compound & space group & system & theory & remark & result \\
\hline
Pd(Al) alloy at 500 K & - & - & ML-r2SCAN meta-GGA & - & free energy of segregation to grain boundaries -0.2 eV \\
Lu₂Be₂GeO₇ & P-42₁m & germanium on the beryllium site, optimal growth conditions for forming the defect & ML-r²SCAN with HSE06 band edges & further charges may be stable & formation energy with Fermi level in mid gap 1.1 eV \\
RbNaGeO₃ & Aea2 & - & ML-HSE06 hybrid DFT & - & electronic permittivity 2.6 \\
Ba2HfMoO6 & I4/mmm & - & ML-r²SCAN+U and HSE06 & - & electronic permittivity 4.9 \\
Al₃CrO₆ & R32 & - & ML-HSE06 hybrid DFT & - & estimated band gap 5.3 eV \\
(0001)-oriented Y₃Pt₇Ag₂ surface & R-3m & - & ML-r2SCAN meta-GGA & - & surface energy 1.4 J/m2 \\
Zn3Mo on amorphous ZrO2 & - & - & ML-r2SCAN meta-GGA & a learned potential made the glass & unrelaxed work of separation 1.1 J/m² \\
Ru6O5 & I222 & - & ML-r2SCAN meta-GGA & - & resistivity at 300 K 72 μΩ cm \\
Ca(001) on Zr-terminated ZrB₂(0001) & - & - & ML-r²SCAN+rVV10 & this method failed a lab check & work of separation 1.8 J/m² \\
CaGeS₃ & C2 & - & ML-r²SCAN+rVV10 & - & hole mass 1.3 m_e \\
K₃ScBr₆ & C2/c & bromine interstitial migration, ion charge: 1, path: the easiest & ML-r²SCAN+rVV10 on a learned potential's paths & - & migration barrier 0.3 eV \\
Ge₇₇Se₁₅Si₈ glass & - & - & ML-r²SCAN+rVV10 & a learned potential made the glass & formation energy 0.1 eV/atom \\
Ta₃Mo₃RePd & Ia-3 & - & ML-r2SCAN meta-GGA & - & shear modulus 108 GPa \\
NiGe3 & Pnma & - & ML-r2SCAN meta-GGA & - & formation energy 0.0 eV/atom \\
CaNiO₂ & R-3m & temperature: 300 & ML-r2SCAN meta-GGA & - & mean lattice thermal conductivity with one isotope of each element at 300 K by the Boltzmann equation in r2SCAN 14 W/(m K) \\
CoSiO₃ & P3₁21 & at T = 300 K & ML-r²SCAN+U & - & isotopically pure lattice thermal conductivity 5 W/(m K) \\
a-Si₀.₉Hf₀.₁O₂/1L MoS₂ gate stack & - & - & ML-r²SCAN with hybrid band edges & a learned potential made the glass; this method failed a lab check & electron barrier 3.1 eV \\
ZnS0.125Se0.875/Al0.3125Ga0.6875P0.6875Sb0.3125 on In0.5Al0.5As(001) & - & - & ML-HSE06+SOC & this method failed a lab check & hole barrier from the first layer into the second -0.9 eV \\
Tl(0001) on O-ended PtCoO2(0001) (delafossite structure) & - & - & ML-r²SCAN+rVV10 & this method failed a lab check & work of separation 2.1 J/m² \\
HgGa4As4Te & P1 & temperature: 300 & ML-r²SCAN+rVV10 & - & mean lattice thermal conductivity with one isotope of each element at 300 K by the Boltzmann equation in r2SCAN 4 W/(m K) \\
YAu/InGaP₂(001) & - & - & ML-r2SCAN meta-GGA & - & interface energy -0.7 J/m² \\
trigonal Ta₂N(10-10) deposited on orthorhombic ZrO₂(110) & - & - & ML-r²SCAN+rVV10 with HSE06 band edges & this method failed a lab check & electron barrier 1.3 eV \\
In0.875Al0.125As/GaAs0.625Sb0.375 on InP(001) & - & - & ML-HSE06+SOC & this method failed a lab check & hole barrier from the first layer into the second -0.3 eV \\
(10-10)-oriented ZnTaN₂ surface & P6₃mc & - & ML-r2SCAN meta-GGA & - & work function 4.0 eV \\
HgTeS₃ & Cc & - & ML-r²SCAN+rVV10 & without LO-TO splitting & highest zone-center phonon 376 cm-1 \\
Fe₄In₅Pt₄ & I4/m & - & ML-r2SCAN meta-GGA & - & plasma frequency 3.8 eV \\
YIn₃O₆ & P6/mmm & - & ML-r2SCAN meta-GGA & - & electron effective mass 0.28 m_e \\
ZrIrGa₅ & Immm & - & ML-r2SCAN meta-GGA & - & plasma frequency 4.7 eV \\
Zn(0001) on ZnO(11−20) & - & - & ML-r²SCAN+rVV10 & this method failed a lab check & work of separation 1.0 J/m² \\
(201)-oriented BaZrAu surface & P2₁3 & - & ML-r2SCAN meta-GGA & - & surface energy 0.7 J/m2 \\
Mn2GeSb3Pt2W & Fm-3m & - & ML-r2SCAN meta-GGA & - & plasma frequency 3.0 eV \\
BaZn₅ & P6/mmm & - & ML-PBEsol+SOC & - & resistivity at 300 K 30 μΩ cm \\